Properties predicted by machine learning for known or invented materials (not first-principles results):

When the (001) surface plane of Ca3TeSe2 (Immm, no. 71) (from the bulk band edges) is calculated with ML-r2SCAN+rVV10, the ionization potential is 4.73 eV.

We ran ML-hybrid DFT (HSE06) on the (010) surface plane of Ag3Ga2(PO4)3 (C2/c, no. 15) (from the bulk band edges) and found that its ionization potential is 7.49 eV.

When the (001) surface plane of ordered Mg0.5Hg0.25Cd0.25Te (C2, no. 5) (from the bulk band edges) is calculated with ML-r2SCAN+rVV10, the ionization potential is 5.90 eV.

When the (100) surface of Hg2BeSe3 (Cmc21) (from the bulk band edges) is calculated with ML-r2SCAN+rVV10, the ionization potential is 5.60 eV.